These notes report only estimates from a machine-learned model of what the named methods would give, not calculations or measurements. Some random noise has been added.

With estimated hybrid DFT (HSE06), the complex binding energy for neutral pair from neutral constituents (positive means attraction) for a pair made of a B vacancy and Cd at the B position in cubic boron arsenide (F-43m, cubic) is 2.14 eV.
In estimated hybrid DFT (HSE06), the binding energy (positive if they attract) (between neutral defects) associated with a pair made of a W atom occupying a Sn lattice site and a Ti atom occupying a Sn lattice site (W_Sn–Ti_Sn) in α-stannous oxide (P4/nmm) is 0.4 eV.
Note that the estimated hybrid DFT (HSE06) E_bind (neutral defects, energy cost of separating the pair) for the (As_Ge–Taᵢ) defect complex in zincblende SiGe (alloy in an ordered configuration) is 0.7 eV.
The entry for the defect in diamond-cubic Ge (Fd-3m) made by adding a single Zr interstitial to a cluster of three P substituted next to a vacancy records the estimated hybrid DFT (HSE06) trapping energy (energy released when the neutral cluster binds one more neutral interstitial) as 3.10 eV.
Question: For a pair made of substitutional Ge on the Ga site and substitutional Ca on the Ga site in CuAu-I ordered As2GaIn (P-4m2, an ordered alloy), what is the binding energy of the complex (positive if bound) for neutral pair from neutral constituents in estimated hybrid DFT (HSE06)? Answer: 0.86 eV.
Within the estimated hybrid DFT (HSE06) approximation, the binding energy (positive if they attract) (between neutral defects) for Mo_i–Li_Ge in diamond-cubic germanium (Fd-3m) takes the value 2.31 eV.
Using estimated DFT (r2SCAN), we find that the segregation energy (dopant energy at the best interface site minus that inside the semiconductor) for the Ni2In3 (relaxed from COD 1538148)/Si(001) interface with a single N atom replacing Si (remark: an idealized interface) is -2.0 eV.
In estimated DFT (r2SCAN), the relaxed interfacial work of separation associated with CuPd(110) on delafossite-structured PdCoO2(01-12) with 7.7e14 F atoms per square centimetre between them (remark: not checked against measurements) is 1.12 J/m².
For the zinc-gold pair (Znᵢ–Auᵢ) in silicon-I, the binding energy (positive if they attract) (between neutral defects) expected from estimated hybrid DFT (HSE06) is about 1.3 eV.
The short answer is that the estimated r²SCAN+rVV10 work of separation (relaxed separated slabs minus the joined interface, per unit area, with the impurity on its preferred side) for an overlayer of Au(111) on scheelite-structured SrMoO4(001) with 1.4e15 Ti atoms per square centimetre at the buried interface (remark: this method failed a lab check: a work of adhesion's change between two substrates) is 3.30 J/m².
The estimated hybrid DFT (HSE06) prediction for the binding energy (positive = bound) for neutral defects of the (Cu(i) + Ni(In)) complex in zinc-blende InP (F-43m, cubic) is about 0.5 eV.
The incremental binding energy (separate cluster and interstitial minus the combined complex, all neutral) for the In4V complex in diamond cubic Si (Fd-3m) after capturing an extra Cl atom between lattice sites, according to estimated hybrid DFT (HSE06), is about 3.8 eV.
This section concerns Hf at an interstitial site at the YGe/SiGe(001) interface (remark: an idealized interface), whose interface segregation energy in estimated DFT (r2SCAN) is -1.3 eV.
